Surrogate-model predictions for possibly hypothetical materials

We ran ML-r2SCAN on monoclinic RbIr₅S₈ (space group Cm, monoclinic) and found that its hole mass is 1.62 m_e. When monoclinic Ba₃Gd₂Ge₄O₁₄ (space group C2, monoclinic) is calculated with ML-r2SCAN+U, the hole mass is 10.8 m_e. When monoclinic Rb₂K₃ReO₆ (space group C2/m, monoclinic) is calculated with ML-r2SCAN, the hole mass is 9.5 m_e. When tetragonal Fr₃Mg₂H₇ (space group I4/mmm, tetragonal) is calculated with ML-r2SCAN, the hole mass is 1.30 m_e. When orthorhombic La₂MnBaSe₅ (space group Cmc2₁, orthorhombic) is calculated with ML-r2SCAN+rVV10, the hole mass is 2.39 m_e. We ran ML-r2SCAN+rVV10 on monoclinic BaGa₂I₈ (space group C2/m, monoclinic) and found that its hole mass is 1.87 m_e. When orthorhombic Li₂GaSiO₃N (space group Ama2, orthorhombic) is calculated with an ML model of a calculation of effective masses (r2SCAN on HSE06's structure, without spin-orbit coupling), the mean hole mass is 3.6 mₑ. When monoclinic SbNS (space group P2₁/c, monoclinic) is calculated with ML-r2SCAN+rVV10, the hole mass is 1.07 m_e. When trigonal K₃BiV₂S₈ (space group P3̄m1, trigonal) is calculated with ML-r2SCAN, the hole mass is 1.46 m_e. We ran ML-r2SCAN+U+rVV10 on monoclinic Li₂UBr₆ (space group C2/m, monoclinic) and found that its hole mass is 8.0 m_e. When monoclinic Cd₃AsIBr₂ (space group Pm, monoclinic) is calculated with ML-r2SCAN+rVV10, the hole mass is 0.47 m_e. When orthorhombic CsLiGa₂O₄ (space group Cmcm, orthorhombic) is calculated with ML-r2SCAN, the hole mass is 5.4 m_e. We ran ML-r2SCAN+U on monoclinic Re₂TeMoP₄O₁₆ (space group P2₁, monoclinic) and found that its hole mass is 12.3 m_e. When monoclinic Cu₂Al₂SSe₃ (space group C2, monoclinic) is calculated with ML-HSE06 with spin-orbit coupling where it matters, averaged at 300 K, over all directions, the mean hole mass in HSE06 is 0.88 mₑ. We ran ML-r2SCAN on tetragonal Mg₁₆Cd₂Ge₂Te₉Se₂S₉ (space group I4̄2m, tetragonal) and found that its hole mass is 1.21 m_e. We ran ML-r2SCAN+rVV10 on triclinic C₁₁H₁₃ClN₂O₅S (space group P1̄, triclinic) and found that its hole mass is 11.0 m_e. We ran ML-r2SCAN+rVV10 on orthorhombic Ag₂MnGeS₄ (space group Pmn2₁, orthorhombic) and found that its hole mass is 1.66 m_e. We ran ML-r2SCAN on Cd3MgO4 (space group Pmn21) and found that its hole mass is 2.16 m_e. When monoclinic Ac₂(SO₄)₃ (space group C2/c, monoclinic) is calculated with ML-r2SCAN, the hole mass is 14.0 m_e. When rhombohedral Ra₂CuO₂Br (space group R3̄m, rhombohedral) is calculated with ML-r2SCAN+rVV10, the hole mass is 12.3 m_e. We ran ML-r2SCAN+rVV10 on monoclinic K₄CuAuSb₂ (space group C2/m, monoclinic) and found that its hole mass is 2.06 m_e. We ran ML-r2SCAN+rVV10 on monoclinic K₈O₃Br₂ (space group C2/m, monoclinic) and found that its hole mass is 12.2 m_e. When triclinic BaCaTi₂O₆ (space group P1̄, triclinic) is calculated with ML-r2SCAN, the hole mass is 3.8 m_e. When hexagonal Si₃As₂O₉ (space group P6̄2c, hexagonal) is calculated with ML-r2SCAN, the hole mass is 3.6 m_e.